Estimated by a model fitted to DFT

estimated r2SCAN gives N interstitial with charge +3 in YF3 [Pnma] (orthorhombic) a migration energy of 0.99 eV.
ML-r2SCAN predicts that migration of interstitial bromine in Sc2O3 [Ia-3] (bixbyite, charge -1) has a rate-limiting migration barrier of 1.69 eV.
ML-HSE06 predicts that diffusing Bi interstitials, q = 0 in SiC (3C) has a migration enthalpy of 1.95 eV.
ML-predicted HSE06 gives interstitial Ar atoms [0] in CdTe [F-43m] (zinc-blende) a diffusion barrier of 0.8 eV.
surrogate r2SCAN predicts that Se substituting Ni and migrating via a Ni vacancy in NiSi2 [Fm-3m] (fluorite-type) has a migration barrier of 3.16 eV.
ML-predicted HSE06 gives mobile interstitial Ta carrying total charge +1 in β-Si3N4 a migration barrier of 0.97 eV.
ML-estimated r2SCAN gives interstitial S diffusion in C [Fd-3m] (diamond-cubic, charge +2) a rate-limiting migration barrier of 2.27 eV.
surrogate r2SCAN predicts that Ba on Ti moving with a neighbouring V_Ti in charge state -6 in TiO2 (rutile) has a migration barrier of 2.2 eV.
ML-estimated r2SCAN gives N in interstitial configuration, q = -1 in HfSiO4 [I41/amd] (zircon-type) a migration barrier of 1.14 eV.
surrogate HSE06 gives interstitial Ru atoms in the 0 charge state in bulk 2H-MoS2 an energy barrier for diffusion (excluding formation) of 1.33 eV.
estimated r2SCAN predicts that interstitial Sn diffusion in CaF2 [Fm-3m] (fluorite-type, charge +2) has a kinetic barrier to long-range diffusion of 1.76 eV.
ML-estimated r2SCAN predicts that Se atom at an interstitial site with charge 0 in La2O3 [P-3m1] (hexagonal) has a migration barrier of 0.84 eV.
ML-HSE06 gives interstitial Nb diffusion in Si [Fd-3m] (diamond-cubic, charge 0) a migration energy of 2.31 eV.
ML-predicted r2SCAN predicts that migration of interstitial As in HfZrO4 [Pc] (ordered ferroelectric, charge +1) has a migration barrier of 1.27 eV.
surrogate r2SCAN gives Re on Zn moving with a neighbouring V_Zn in the 0 charge state in ZnTe [F-43m] (zinc-blende) a migration barrier of 1.85 eV.
ML-estimated HSE06 gives Se_Ge bound to a nearest-neighbour Ge vacancy, q = -1 in Ge (diamond-cubic) an activation energy for migration of 1.2 eV.
ML-r2SCAN gives Ti_int(0) in wurtzite ZnO an energy barrier for diffusion (excluding formation) of 1.11 eV.
ML-predicted r2SCAN predicts that vacancy-mediated rhenium diffusion in Nb [Im-3m] (bcc, on Nb's site, paired with a vacancy of Nb) has a hopping barrier for long-range diffusion of 1.65 eV.
ML-estimated r2SCAN gives vacancy-mediated Be_Zr (V_Zr partner) in rock-salt ZrN a migration barrier of 3.56 eV.
surrogate r2SCAN predicts that migration of interstitial Mn in In2O3 [Ia-3] (bixbyite, charge +1) has a migration barrier of 0.85 eV.
ML-predicted HSE06 gives mobile interstitial P in the +1 charge state in crystalline InGaZnO4, with Ga and Zn ordered in rows a long-range migration barrier of 1.28 eV.
ML-r2SCAN predicts that mobile interstitial Ti with charge +4 in tetragonal ZrO2 has a migration enthalpy of 2.48 eV.
ML-predicted r2SCAN predicts that Sr on the B site paired with a B vacancy in charge state -4 in BN [F-43m] (zinc-blende) has a migration barrier of 3.64 eV.
surrogate HSE06 predicts that the interstitial As atom carrying total charge -1 in β-Ga2O3 has an activation energy for migration of 0.47 eV.
ML-r2SCAN predicts that Cr_int [+1] in rutile GeO2 has a migration barrier of 0.54 eV.
surrogate r2SCAN gives the -4 state of substitutional Ba on the Al sublattice diffusing with a Al vacancy in wurtzite AlN a long-range migration barrier of 3.14 eV.
estimated HSE06 gives vanadium hopping between interstitial positions in HfO2 [P21/c] (monoclinic, charge state +2) a migration barrier of 2.99 eV.
surrogate HSE06 predicts that Ta(Be) diffusing via V(Be) in charge state -1 in BeO [P63mc] (wurtzite) has a rate-limiting migration barrier of 2.55 eV.
surrogate r2SCAN predicts that migration of interstitial Ta in ZrSiO4 [I41/amd] (zircon-type, charge +5) has a long-range migration barrier of 1.57 eV.
estimated r2SCAN predicts that Co(i), q = +2 in MgO [Fm-3m] (rock-salt) has an energy barrier for diffusion (excluding formation) of 0.52 eV.
estimated HSE06 gives the interstitial Cr atom in charge state +3 in BAs [F-43m] (zinc-blende) a migration barrier of 2.53 eV.
estimated r2SCAN gives the In interstitial with charge +3 in Cu2O [Pn-3m] (cuprite) a migration barrier of 0.74 eV.